# A fitted model's guesses for materials that may not exist (not simulated directly)

Formula, Functional, Remark, Result
lead titanate–lanthanum aluminate heterointerface grown on K0.5Ag0.5Ta0.75Sb0.25O3(001), an ML model of a dielectric-dependent hybrid+SOC, this method failed a lab check, CBO (LaAlO3 relative to PbTiO3) 1.83 eV
silver tantalate–potassium niobate heterointerface grown on LaScO3(001), an ML model of a dielectric-dependent hybrid+SOC, this method failed a lab check, CBO (KNbO3 relative to AgTaO3) -0.73 eV
barium stannate–Bi0.5La0.5GaO3 heterointerface grown on Sr0.5Pb0.5HfO3(001), an ML model of a dielectric-dependent hybrid+SOC, this method failed a lab check, CBO (La0.5Bi0.5GaO3 relative to BaSnO3) 1.85 eV
Pb0.5Sr0.5HfO3–La0.5Y0.5Sc0.5In0.5O3 heterointerface grown on CaHfO3(001), an ML model of a dielectric-dependent hybrid+SOC, this method failed a lab check, CBO (La0.5Y0.5Sc0.5In0.5O3 relative to Sr0.5Pb0.5HfO3) 1.76 eV
BaGe0.5Ti0.5O3–LaSc0.5Al0.5O3 heterointerface grown on SrZrO3(001), an ML model of a dielectric-dependent hybrid+SOC, this method failed a lab check, CBO (LaAl0.5Sc0.5O3 relative to BaTi0.5Ge0.5O3) 2.10 eV
β-Al1.25In0.25Ga0.5O3–β-Ga0.75Al1.25O3 heterointerface grown on β-Al1.5Ga0.5O3(−201), an ML model of a dielectric-dependent hybrid+SOC, this method failed a lab check, CBO (β-Al1.25Ga0.75O3 relative to β-Al1.25In0.25Ga0.5O3) 0.39 eV
K0.5Na0.5Ta0.5Nb0.5O3–potassium niobate heterointerface grown on K0.5Ag0.5TaO3(001), an ML model of a dielectric-dependent hybrid+SOC, this method failed a lab check, CBO (KNbO3 relative to K0.5Na0.5Ta0.5Nb0.5O3) -0.42 eV
LaY0.75Al0.25O3–lead titanate heterointerface grown on Sr0.5Pb0.5TiO3(001), an ML model of a dielectric-dependent hybrid+SOC, this method failed a lab check, CBO (PbTiO3 relative to LaAl0.25Y0.75O3) -3.29 eV